ML estimates (not simulated directly).

Calculations on Ni0.6Hf0.4 metallic glass with ML-DFT (r2SCAN) (remark: a learned potential made the glass) yield a mass per unit volume of 12.13 g/cm³.

Calculations on a-Zr0.81La0.19O1.905 with ML-r²SCAN+rVV10 (remark: a learned potential made the glass) yield a mass per unit volume of 5.66 g/cm³.

With ML-r²SCAN+rVV10, we obtain for a-In0.82Ta0.09Zn0.09O1.545 (remark: a learned potential made the glass) a mass per unit volume of 7.01 g/cm³.

Calculations on amorphous Y66Te24Al10 oxide with ML-r²SCAN+rVV10 (remark: a learned potential made the glass) yield a mass per unit volume of 5.18 g/cm³.

Calculations on amorphous Ti77Lu23 oxide with ML-r²SCAN+rVV10 (remark: a learned potential made the glass) yield a mass per unit volume of 5.28 g/cm³.

With ML-r²SCAN+rVV10, we obtain for a-Ga24Te55Ti21 (remark: a learned potential made the glass) a mass per unit volume of 5.28 g/cm³.

Calculations on amorphous Zr40Ge32Te22Nb6 oxide with ML-r²SCAN+rVV10 (remark: a learned potential made the glass) yield a mass per unit volume of 4.90 g/cm³.

With ML-r²SCAN+rVV10, we obtain for amorphous P49Cu37Y14 oxide (remark: a learned potential made the glass) a mass per unit volume of 3.75 g/cm³.

With ML-r²SCAN+rVV10, we obtain for a-Si0.7Sr0.21Te0.09OxNy (N/(N+O) = 0.15) (remark: a learned potential made the glass) a mass per unit volume of 3.28 g/cm³.

With ML-DFT (r2SCAN), we obtain for amorphous Fe64B21Si10P5 (remark: a learned potential made the glass) a mass per unit volume of 6.77 g/cm³.

With ML-r²SCAN+rVV10, we obtain for a-Pb33S67 (remark: a learned potential made the glass) a mass per unit volume of 5.36 g/cm³.

With ML-r²SCAN+rVV10, we obtain for a-Si0.38B0.37Ta0.19Mg0.06O1.85 (remark: a learned potential made the glass) a mass per unit volume of 3.38 g/cm³.

Calculations on amorphous C56Sn40P4 oxide with ML-r²SCAN+rVV10 (remark: a learned potential made the glass) yield a mass per unit volume of 4.28 g/cm³.

With ML-r²SCAN+rVV10, we obtain for a-Hf0.91P0.09OxNy (N/(N+O) = 0.5) (remark: a learned potential made the glass) a mass per unit volume of 9.50 g/cm³.

With ML-r²SCAN+rVV10, we obtain for amorphous Mo44Al40B16 oxynitride with 17% N (remark: a learned potential made the glass) a mass per unit volume of 4.24 g/cm³.

With ML-r²SCAN+rVV10, we obtain for a-Si0.53Al0.19Y0.18Zr0.1OxNy (N/(N+O) = 0.33) (remark: a learned potential made the glass) a mass per unit volume of 3.61 g/cm³.

With ML-r²SCAN+rVV10, we obtain for a-Si0.46Zn0.4In0.08Ga0.06O1.53 (remark: a learned potential made the glass) a mass per unit volume of 3.89 g/cm³.

With ML-r²SCAN+rVV10, we obtain for amorphous Hf73Ta21Al6 oxide (remark: a learned potential made the glass) a mass per unit volume of 8.91 g/cm³.

Calculations on amorphous Ni53Fe29Al10Sc8 with ML-DFT (r2SCAN) (remark: a learned potential made the glass) yield a mass per unit volume of 7.27 g/cm³.

With ML-r²SCAN+rVV10, we obtain for a-Hf0.73Ba0.16Bi0.11O1.785 (remark: a learned potential made the glass) a mass per unit volume of 8.51 g/cm³.

Calculations on a-Si0.72B0.28OxNy (N/(N+O) = 0.6) with ML-r²SCAN+rVV10 (remark: a learned potential made the glass) yield a mass per unit volume of 2.58 g/cm³.

Calculations on melt-quenched amorphous (Al₂O₃)₀.₆₂₃(B₂O₃)₀.₂₆₄(SiO₂)₀.₁₁₃ with ML-r²SCAN+rVV10 (remark: a learned potential made the glass) yield a mass per unit volume of 2.79 g/cm³.

Calculations on a-As17Ge18Se65 with ML-r²SCAN+rVV10 (remark: a learned potential made the glass) yield a mass per unit volume of 4.21 g/cm³.

Calculations on a-S10Sn29Te61 with ML-r²SCAN+rVV10 (remark: a learned potential made the glass) yield a mass per unit volume of 5.71 g/cm³.

Calculations on a-Ga0.48Sn0.35Al0.11Zn0.06O1.645 with ML-r²SCAN+rVV10 (remark: a learned potential made the glass) yield a mass per unit volume of 5.68 g/cm³.

With ML-r²SCAN+rVV10, we obtain for a-Hf0.46La0.31Y0.18Ti0.05O1.755 (remark: a learned potential made the glass) a mass per unit volume of 7.38 g/cm³.

Calculations on a-Si0.54Ti0.46O2 with ML-r²SCAN+rVV10 (remark: a learned potential made the glass) yield a mass per unit volume of 2.80 g/cm³.

With ML-r²SCAN+rVV10, we obtain for amorphous Zr36Y34Pt30 oxide (remark: a learned potential made the glass) a mass per unit volume of 6.32 g/cm³.

With ML-DFT (r2SCAN), we obtain for a-Co10Fe73Se9Zr8 (remark: a learned potential made the glass) a mass per unit volume of 7.49 g/cm³.

With ML-r²SCAN+rVV10, we obtain for amorphous Al29Ta28Hf22Si21 oxide (remark: a learned potential made the glass) a mass per unit volume of 5.80 g/cm³.

Calculations on a-As23Sb18Se59 with ML-r²SCAN+rVV10 (remark: a learned potential made the glass) yield a mass per unit volume of 4.79 g/cm³.

Calculations on a-Se23Te42Zr35 with ML-r²SCAN+rVV10 (remark: a learned potential made the glass) yield a mass per unit volume of 5.51 g/cm³.